LaAlO<sub>3</sub>(110) (Pm-3m) on top of InSb(110) (F-43m)
functional: ML-r2SCAN+rVV10
remark: this method failed a lab check
work of separation: 0.51 J/m²

Si<sub>0.125</sub>Ge<sub>0.875</sub>/In<sub>0.125</sub>Ga<sub>0.875</sub>P interface, coherently strained to (110)-oriented Al<sub>0.9375</sub>Ga<sub>0.0625</sub>As
functional: ML-HSE06+SOC
remark: this method failed a lab check
electron barrier from the first layer into the second: 0.21 eV

aluminum palladium sulfide (AlPdS<sub>4</sub>) in P2/m, No. 10
functional: ML-r2SCAN+rVV10
estimated band gap: 0.00 eV

Sr<sub>3</sub>P<sub>4</sub>(010) (Fdd2) on top of RuGa<sub>2</sub>(111) (Fddd)
functional: ML-r2SCAN+rVV10
remark: this method failed a lab check
work of separation: 1.41 J/m²

Sc3Pt3Al2 in P63/mcm
functional: ML-DFT (r2SCAN)
shear modulus: 47.9 GPa

Sn2HgPbAuSe5 in R-3m
functional: ML-DFT (r2SCAN)
energy of formation: -0.33 eV/atom

cesium yttrium zinc sulfide (CsYZnS<sub>3</sub>) in Cmcm, No. 63, neutral S vacancy, at the S-rich extreme
functional: ML-r2SCAN+rVV10
defect formation energy: 3.63 eV

CuFe<sub>3</sub>Al<sub>3</sub>Mg<sub>4</sub>Ge in P-3m1, No. 164
functional: ML-DFT (r2SCAN)
energy of formation: -0.08 eV/atom

sodium cobalt oxide (Na<sub>7</sub>Co<sub>2</sub>O<sub>6</sub>) in Cc, No. 9
functional: ML-r2SCAN+U
mean linear thermal expansion at 300 K: 21.1 ppm/K

ScCaO<sub>2</sub>F in Pmm2, No. 25
functional: ML-DFT (r2SCAN)
bulk modulus: 123 GPa

P63/mmc MoTe2(0001) on Pnma LaYO3(110)
functional: ML-r2SCAN+rVV10
remark: this method failed a lab check
work of separation: 0.37 J/m²

lanthanum cobalt palladium nitride (LaCoPdN<sub>2</sub>) in I-4m2, No. 119
functional: ML-DFT (r2SCAN)
shear modulus: 54 GPa

CaSiS3 in Pnma, (102) surface
functional: ML-DFT (r2SCAN)
ionization energy: 5.80 eV

WScBO<sub>6</sub> in P2<sub>1</sub>, No. 4
functional: ML-hybrid DFT (HSE06)
estimated band gap: 4.55 eV

amorphous S<sub>0.67</sub>P<sub>0.23</sub>Sb<sub>0.1</sub>
functional: ML-r2SCAN with HSE06's shift
remark: a learned potential made the glass; this method failed a lab check
estimated Tauc gap: 2.41 eV

barium calcium gallium oxide (BaCaGa<sub>4</sub>O<sub>8</sub>) in P-31m, No. 162
functional: ML-hybrid DFT (HSE06)
estimated band gap: 4.85 eV

amorphous SiO<sub>2</sub>/HfO<sub>2</sub> with a mixed-oxide dipole layer (75% Ti, 25% Y)
functional: ML-DFT (r2SCAN)
remark: a learned potential made the glass; this method failed a lab check; the HfO2 is largely crystalline
threshold shift: -0.119 V

amorphous ZrO<sub>2</sub> covered by Ag<sub>3</sub>Sn, with 2 O/nm² at the interface
functional: ML-DFT (r2SCAN)
remark: a learned potential made the glass; this method failed a lab check
effective work function: 4.71 eV

Ga<sub>2</sub>MgSiP<sub>4</sub> in I-42m, No. 121
functional: ML-DFT (r2SCAN)
electronic permittivity by r2SCAN: 8.6

Ru<sub>7</sub>IrCo<sub>7</sub>Ga<sub>28</sub>Al<sub>2</sub>Sc<sub>29</sub> in P4mm, No. 99
functional: ML-DFT (r2SCAN)
phonon-limited resistivity at 300 K: 68 μΩ cm

amorphous Hf51Nb29Al20 oxide
functional: ML-DFT (r2SCAN)
remark: a learned potential made the glass
static dielectric constant: 18.0

CaRh4Zn8 in I4/mmm
functional: ML-DFT (r2SCAN)
estimated band gap: 0.00 eV

Cd(0001)/Ca-terminated CaZrO<sub>3</sub>(010) (orthorhombic perovskite type) interface
functional: ML-r2SCAN+rVV10 with HSE06 band edges
electron barrier: 2.12 eV

amorphous Si<sub>0.38</sub>Se<sub>0.34</sub>Te<sub>0.28</sub>
functional: ML-DFT (r2SCAN)
remark: a learned potential made the glass
static dielectric constant: 7.8